Machine-learning estimates, not calculations

PbSe (100) (Fm-3m)/FeGa3 (001) (P42/mnm) junction by surrogate r2SCAN+rVV10 -> separation work 0.9 J/m²
HfB12 (111) (Fm-3m)/MoSe2 (0001) (P63/mmc) junction by surrogate r2SCAN+rVV10 (remark: this method failed a lab check: work of separation) -> separation work 0.6 J/m²
LaYO3 (110) (Pnma)/FeAs2 (010) (Pnnm) junction by surrogate r2SCAN+rVV10 -> separation work 0.9 J/m²
PrMg2 (100) (Fd-3m)/Ba3P4 (110) (Fdd2) junction by surrogate r2SCAN+rVV10 (remark: this method failed a lab check: work of separation) -> separation work 1.5 J/m²
C2/m TaAs2(20-1) on I4/mmm BaO2(001) by surrogate r2SCAN+rVV10 (remark: this method failed a lab check: work of separation) -> separation work 0.6 J/m²
BaNbO3 (110) (Pm-3m)/NaCl (110) (Fm-3m) junction by surrogate r2SCAN+rVV10 (remark: this method failed a lab check: work of separation) -> separation work 1.1 J/m²
V3Sb (100) (Pm-3n)/Co2Si (001) (Pnma) junction by surrogate r2SCAN+rVV10 -> separation work 4.3 J/m²
TiGa3 (001) (I4/mmm)/Ca3Ti2O7 (100) (Cmc21) junction by surrogate r2SCAN+rVV10 (remark: this method failed a lab check: work of separation) -> separation work 2.1 J/m²
C2 Ni5Ge3(110) on Pnma NiGe(001) by surrogate r2SCAN+rVV10 -> separation work 3.1 J/m²
RuO2 (101) (P42/mnm)/LiC (011) (Immm) junction by surrogate r2SCAN+rVV10 (remark: this method failed a lab check: work of separation) -> separation work 1.7 J/m²
Pb (100) (Fm-3m)/MoN (10-10) (P63mc) junction by surrogate r2SCAN+rVV10 -> separation work 1.3 J/m²
P-62m CaAgAs(10-10) on Fm-3m PbS(111) by surrogate r2SCAN+rVV10 -> separation work 1.6 J/m²